{"compound": "film of RhF₃(101̄4) on CaCN₂(112̄0)", "method": "ML-r2SCAN+rVV10 with HSE06 band edges", "ΔE_v (RhF₃ relative to CaCN₂) [eV]": -0.74}
{"compound": "film of MgWO₄(110) on SnO₂(110), coincidence cell 2", "method": "ML-r2SCAN+rVV10 with HSE06 band edges", "ΔE_v (MgWO₄ relative to SnO₂) [eV]": -0.36}
{"compound": "Pn-3m Cu2O(110) on Fm-3m SrS(100), fit 2", "method": "ML-r2SCAN+rVV10 with HSE06 band edges", "ΔE_v (Cu₂O relative to SrS) [eV]": 0.89}
{"compound": "Pca21 CoAsS(010) on Cmce Bi2TeO6(010)", "method": "ML-r2SCAN+rVV10 with HSE06 band edges", "ΔE_v (CoAsS relative to Bi₂TeO₆) [eV]": 1.47}
{"compound": "film of ScAlO₃(001) on ZrS₃(001)", "method": "ML-r2SCAN+rVV10 with HSE06 band edges", "ΔE_v (ScAlO₃ relative to ZrS₃) [eV]": -0.58}
{"compound": "film of ZnSe(100) on SnNb₂O₆(001)", "method": "ML-r2SCAN+rVV10 with HSE06 band edges", "ΔE_v (ZnSe relative to SnNb₂O₆) [eV]": 1.06}
{"compound": "film of ZnAl₂S₄(110) on K₂O(111)", "method": "ML-r2SCAN+rVV10 with HSE06 band edges", "ΔE_v (ZnAl₂S₄ relative to K₂O) [eV]": -2.53}
{"compound": "film of cubic CdSe(111)A on La₂TiO₅(010)", "method": "ML-r2SCAN+rVV10 with HSE06 band edges", "ΔE_v (CdSe relative to La₂TiO₅) [eV]": 1.76}
{"compound": "film of cubic CdSe(110) on GaAs(111)B, coincidence cell 2", "method": "ML-r2SCAN+rVV10 with HSE06 band edges", "ΔE_v (CdSe relative to GaAs) [eV]": -0.87}
{"compound": "film of PbBr₂(001) on OsSb₂(010)", "method": "ML-r2SCAN+rVV10 with HSE06 band edges", "ΔE_v (PbBr₂ relative to OsSb₂) [eV]": -1.68}
{"compound": "F-43m BP(110) on P42/mnm TiO2(110)", "method": "ML-r2SCAN+rVV10 with HSE06 band edges", "ΔE_v (BP relative to TiO₂) [eV]": 2.21}
{"compound": "film of tetragonal HfO₂(100) on NiF₂(110), coincidence cell 2", "method": "ML-r2SCAN+rVV10 with HSE06 band edges", "ΔE_v (HfO₂ relative to NiF₂) [eV]": 0.43}
{"compound": "film of Y₂O₃(110) on Ba₂CaWO₆(001)", "method": "ML-r2SCAN+rVV10 with HSE06 band edges", "ΔE_v (Y₂O₃ relative to Ba₂CaWO₆) [eV]": -0.05}
{"compound": "F-43m LiAlSi(110) on Immm Rb2PtS2(001)", "method": "ML-r2SCAN+rVV10 with HSE06 band edges", "ΔE_v (LiAlSi relative to Rb₂PtS₂) [eV]": 0.29}
{"compound": "film of FeF₂(110) on RbLuSe₂(112̄0)", "method": "ML-r2SCAN+rVV10 with HSE06 band edges", "ΔE_v (FeF₂ relative to RbLuSe₂) [eV]": -0.46}
{"compound": "film of B(101̄1) on ZnSiAs₂(101), coincidence cell 2", "method": "ML-r2SCAN+rVV10 with HSE06 band edges", "ΔE_v (B relative to ZnSiAs₂) [eV]": 0.17}